Machine-learning estimates, not calculations

When NaRhO₂ (0001) grown on La₄Ti₃O₁₂ (011̄2) is calculated with estimated r2SCAN+rVV10, the work of separation W_sep is 1.15 J/m^2.

When CdTe (110) grown on AgInSe₂ (101) is calculated with estimated r2SCAN+rVV10, the work of separation W_sep is 0.53 J/m^2.